# Estimates from a network trained on simulations (not calculations)

We ran ML-r2SCAN+U on MgB₄O₇ (Cmcm) (at a temperature of 300 K) and found that its κ_L (isotopically pure) is 36 W/m·K.
We ran ML-DFT (r2SCAN) on Ni2Ge3O8 (C2/m) and found that its κ_L (avg., isotopically pure, 300 K, r2SCAN-BTE) is 18 W/m·K.
We ran ML-r2SCAN+U on Fe₃SbS₂O₁₃ (Pnma) (at a temperature of 300 K) and found that its κ_L (isotopically pure) is 2.1 W/m·K.
When PtSeO₄ (C2/c) is calculated with ML-DFT (r2SCAN), the κ_L (avg., isotopically pure, 300 K, r2SCAN-BTE) is 6 W/m·K.
We ran ML-r2SCAN+rVV10 on Cs7NaSn8 (Pa-3) (temperature: 300) and found that its κ_L (avg., isotopically pure, 300 K, r2SCAN-BTE) is 0.24 W/m·K.
We ran ML-r2SCAN+rVV10 on Cs₂NpSnTe₄ (Pca2₁) (temperature: 300) and found that its κ_L (avg., isotopically pure, 300 K, r2SCAN-BTE) is 0.5 W/m·K.
When LaPrSiGeO₇ (P2₁2₁2₁) (temperature: 300) is calculated with ML-DFT (r2SCAN), the κ_L (avg., isotopically pure, 300 K, r2SCAN-BTE) is 2.3 W/m·K.
When LuLiO₂ (R-3m) is calculated with ML-DFT (r2SCAN), the κ_L (avg., isotopically pure, 300 K, r2SCAN-BTE) is 5 W/m·K.
We ran ML-DFT (r2SCAN) on Zn2Cd4Sb6C3IBr2 (P-1) (at 300 K) and found that its κ_L (isotopically pure) is 1.0 W/m·K.
When LuAlSeS₂ (R3m) is calculated with ML-r2SCAN+rVV10, the κ_L (avg., isotopically pure, 300 K, r2SCAN-BTE) is 11 W/m·K.
We ran ML-DFT (r2SCAN) on Sc₂TiSnO₆ (P2₁2₁2) and found that its κ_L (avg., isotopically pure, 300 K, r2SCAN-BTE) is 2.7 W/m·K.
When Sr2Co3CrSe8 (R-3m) (at 300 K) is calculated with ML-DFT (r2SCAN), the κ_L (isotopically pure) is 3.0 W/m·K.
We ran ML-r2SCAN+rVV10 on PtGeS4 (P-3m1) (temperature: 300) and found that its κ_L (avg., isotopically pure, 300 K, r2SCAN-BTE) is 36 W/m·K.
When Ba₂PI (R3m) is calculated with ML-r2SCAN+rVV10, the κ_L (avg., isotopically pure, 300 K, r2SCAN-BTE) is 1.8 W/m·K.
When CdIn₂O₄ (Fd-3m) is calculated with ML-DFT (r2SCAN), the κ_L (avg., isotopically pure, 300 K, r2SCAN-BTE) is 18 W/m·K.
When Na2PdTeS (P312) (at 300 K) is calculated with ML-r2SCAN+rVV10, the κ_L (isotopically pure) is 1.5 W/m·K.
When SrSeF (C2/m) is calculated with ML-DFT (r2SCAN), the κ_L (avg., isotopically pure, 300 K, r2SCAN-BTE) is 2.9 W/m·K.
We ran ML-DFT (r2SCAN) on ScTiAsO₆ (P-31c) (at a temperature of 300 K) and found that its κ_L (isotopically pure) is 8 W/m·K.
When KLi₂AsO₄ (I-42m) is calculated with ML-DFT (r2SCAN), the κ_L (avg., isotopically pure, 300 K, r2SCAN-BTE) is 5 W/m·K.
When AlBTe₃ (P2/m) is calculated with ML-r2SCAN+rVV10, the κ_L (avg., isotopically pure, 300 K, r2SCAN-BTE) is 6 W/m·K.
We ran ML-r2SCAN+rVV10 on BeSnSbP (I-42d) (at a temperature of 300 K) and found that its κ_L (isotopically pure) is 27 W/m·K.
When TbOCl (P4/nmm) (at a temperature of 300 K) is calculated with ML-DFT (r2SCAN), the κ_L (isotopically pure) is 5 W/m·K.
When MgZn₃Se₄ (I-42m) (at a temperature of 300 K) is calculated with ML-DFT (r2SCAN), the κ_L (isotopically pure) is 14 W/m·K.
We ran ML-DFT (r2SCAN) on MnCoO₂ (Cc) and found that its κ_L (avg., isotopically pure, 300 K, r2SCAN-BTE) is 9 W/m·K.
We ran ML-DFT (r2SCAN) on BaNd₂PdO₅ (P4/mbm) (at a temperature of 300 K) and found that its κ_L (isotopically pure) is 3.0 W/m·K.
When Ba₂SrNi₃Ge₃O₁₅ (C222) (at a temperature of 300 K) is calculated with ML-DFT (r2SCAN), the κ_L (isotopically pure) is 4 W/m·K.
When BaLuAgSe3 (Cmcm) is calculated with ML-DFT (r2SCAN), the κ_L (avg., isotopically pure, 300 K, r2SCAN-BTE) is 1.5 W/m·K.
When Ca₆YFe(BO₃)₆ (R-3) (at a temperature of 300 K) is calculated with ML-r2SCAN+U, the κ_L (isotopically pure) is 1.9 W/m·K.
When Mg₃La₂Sn₄O₁₄ (P321) (temperature: 300) is calculated with ML-DFT (r2SCAN), the κ_L (avg., isotopically pure, 300 K, r2SCAN-BTE) is 2.9 W/m·K.
We ran ML-r2SCAN+U on Ba₂CoSbO₆ (I4/mmm) (at a temperature of 300 K) and found that its κ_L (isotopically pure) is 5 W/m·K.
When KInO₂ (R-3m) is calculated with ML-DFT (r2SCAN), the κ_L (avg., isotopically pure, 300 K, r2SCAN-BTE) is 10 W/m·K.
We ran ML-r2SCAN+rVV10 on Cs₂LiCuTe₂ (Ibam) (at a temperature of 300 K) and found that its κ_L (isotopically pure) is 1.0 W/m·K.